## amorphous PSiAlOxNy (P:Si:Al = 50:35:15, O:N = 50:50)
ML-r²SCAN with HSE06's shift results
remark: a learned potential made the glass; this method failed a lab check
estimated Tauc gap: 5.2 eV

## amorphous Hf0.71Al0.2Sr0.09O1.81
ML-r²SCAN with HSE06's shift results
remark: a learned potential made the glass; this method failed a lab check
estimated Tauc gap: 5.6 eV

## amorphous Si0.41La0.27Ti0.2Hf0.12O1.865
ML-r²SCAN with HSE06's shift results
remark: a learned potential made the glass; this method failed a lab check
estimated Tauc gap: 4.6 eV

## amorphous Ta54Ba24La12Si10 oxide
ML-r²SCAN with HSE06's shift results
remark: a learned potential made the glass; this method failed a lab check
estimated Tauc gap: 5.1 eV

## amorphous Ag90B10 oxynitride with 28% N
ML-r²SCAN with HSE06's shift results
remark: a learned potential made the glass; this method failed a lab check
estimated Tauc gap: 1.8 eV

## amorphous B76Si16Mg8 oxide
ML-r²SCAN with HSE06's shift results
remark: a learned potential made the glass; this method failed a lab check
estimated Tauc gap: 7.6 eV

## amorphous Nb0.8B0.2O2.3
ML-r²SCAN with HSE06's shift results
remark: a learned potential made the glass; this method failed a lab check
estimated Tauc gap: 4.2 eV

## amorphous SiAlOxNy (Si:Al = 70:30, O:N = 76:24)
ML-r²SCAN with HSE06's shift results
remark: a learned potential made the glass; this method failed a lab check
estimated Tauc gap: 5.7 eV

## amorphous SiLaOxNy (Si:La = 69:31, O:N = 95:5)
ML-r²SCAN with HSE06's shift results
remark: a learned potential made the glass; this method failed a lab check
estimated Tauc gap: 6.0 eV

## amorphous Ge0.25Se0.23S0.52
ML-r²SCAN with HSE06's shift results
remark: a learned potential made the glass; this method failed a lab check
estimated Tauc gap: 2.2 eV

## amorphous Mg0.79Ga0.21O1.105
ML-r²SCAN with HSE06's shift results
remark: a learned potential made the glass; this method failed a lab check
estimated Tauc gap: 3.8 eV

## amorphous N50La36Ta14 oxide
ML-r²SCAN with HSE06's shift results
remark: a learned potential made the glass; this method failed a lab check
estimated Tauc gap: 4.4 eV

## amorphous Ge54Te29Se17
ML-r²SCAN with HSE06's shift results
remark: a learned potential made the glass; this method failed a lab check
estimated Tauc gap: 0.4 eV

## amorphous As0.66Te0.07Se0.27
ML-r²SCAN with HSE06's shift results
remark: a learned potential made the glass; this method failed a lab check
estimated Tauc gap: 1.0 eV

## amorphous Al0.12Si0.58Sb0.3
ML-r²SCAN with HSE06's shift results
remark: a learned potential made the glass; this method failed a lab check
estimated Tauc gap: 1.0 eV

## amorphous Zr22Se78
ML-r²SCAN with HSE06's shift results
remark: a learned potential made the glass; this method failed a lab check
estimated Tauc gap: 1.6 eV